# Surrogate-model predictions for materials that may not exist (not calculations)

ML-r²SCAN with HSE06 band edges run on Si(110)–Sc3In interface, with segregated B (remark: this method failed a lab check) finished: electron Schottky barrier = 0.35 eV
ML-r²SCAN with HSE06 band edges run on α-Ga2O3(0001)–PtSn4 interface (remark: this method failed a lab check) finished: electron Schottky barrier = 1.39 eV
ML-r²SCAN with HSE06 band edges run on GaAs(100)–MgEr interface (remark: this method failed a lab check; 4f levels left out) finished: electron Schottky barrier = 0.27 eV
ML-r²SCAN with HSE06 band edges run on HfRh3 on SiGe(110) (remark: this method failed a lab check) finished: electron Schottky barrier = 0.74 eV
ML-r²SCAN with HSE06 band edges run on MgIn on 4H-SiC(000-1) (remark: this method failed a lab check) finished: electron Schottky barrier = 1.96 eV
ML-r²SCAN with HSE06 band edges run on AlN(0001)–Lu3Si5 interface (remark: this method failed a lab check) finished: electron Schottky barrier = 2.66 eV
ML-r²SCAN with HSE06 band edges run on InGaP2(001)–ScGa interface (remark: this method failed a lab check) finished: electron Schottky barrier = 0.62 eV
ML-r²SCAN with HSE06 band edges run on O-terminated diamond(111)–Zr3Si2 interface (remark: this method failed a lab check) finished: electron Schottky barrier = 3.48 eV